Q: What does ML-r2SCAN+rVV10 give for monolayer GeSe on Sb(0001)?
A: The unrelaxed separation energy per unit area is 0.36 J m-2.